Machine-learning estimates, not calculations

When Al(100) [Fm$\bar{3}$m] covered by MoP(10$\bar{1}$1) [P$\bar{6}$m2] is calculated with estimated r2SCAN+rVV10, the work of separation is 3.1 J/m².

We ran estimated r2SCAN+rVV10 on Ba$_{3}$P$_{14}$(010) [P2$_{1}$/c] covered by AlGaN$_{2}$(010) [Pmc2$_{1}$] [wurtzite (10-10)] and found that its work of separation is 1 J/m².

When TiB$_{2}$(0001) [P6/mmm] covered by TiSi$_{2}$(001) [Fddd] is calculated with estimated r2SCAN+rVV10, the work of separation is 4.8 J/m².

When GeS(100) [Pnma] covered by Ta$_{3}$Al$_{2}$C(100) [P4$_{1}$32] is calculated with estimated r2SCAN+rVV10 (remark: this method failed a lab check: work of separation), the work of separation is 1.9 J/m².

We ran estimated r2SCAN+rVV10 on Rh(111) [Fm$\bar{3}$m] covered by W$_{2}$C(010) [Pbcn] and found that its work of separation is 5.4 J/m².

We ran estimated r2SCAN+rVV10 on ZnTiO$_{3}$(0001) [R$\bar{3}$] covered by Ac(111) [Fm$\bar{3}$m] (remark: this method failed a lab check: work of separation) and found that its work of separation is 2 J/m².

We ran estimated r2SCAN+rVV10 on ZrGe(001) [Pnma] covered by MoTe$_{2}$(001) [P2$_{1}$/m] and found that its work of separation is 0.8 J/m².

We ran estimated r2SCAN+rVV10 on SrTl(111) [Pm$\bar{3}$m] covered by Ag(100) [Fm$\bar{3}$m] and found that its work of separation is 1.6 J/m².